Neural-network predictions (not simulated directly)

ML-r²SCAN predicts that the (010) surface of Ti3Nb3Si6W4 in P1 has a workfunction of 4.41 eV.

ML-r²SCAN with hybrid band edges gives 4H-SiC covered by a-Sr0.8La0.2O1.1 (remark: a learned potential made the glass; this method failed a lab check) a conduction band lineup (Sr0.8La0.2O1.1 measured from 4H-SiC) of -0.64 eV.

ML-r²SCAN gives a neutral vacancy on the Cu sublattice in Cu2SbMg in Fm-3m (Cu-rich) a formation energy of -0.68 eV.

ML-r²SCAN predicts that V4Ca6CdO17 in I4mm has a total (electronic + ionic) dielectric constant of 27.0.

ML-r²SCAN predicts that PtGa3 in Cmmm has an estimated VBM–CBM gap of 0.00 eV.

ML-r²SCAN gives IrGa5Ge3O15(001) in P21/m an ionization potential of 6.36 eV.

ML-r²SCAN with HSE06's shift gives Zn–Sb–Te–Se glass (16 at.% Zn, 6 at.% Sb, 49 at.% Te and 29 at.% Se) (remark: a learned potential made the glass; this method failed a lab check) an estimated Tauc bandgap Eg of 0.75 eV.

ML-HSE06 gives As8Se9 in R-3m an estimated VBM–CBM gap of 0.06 eV.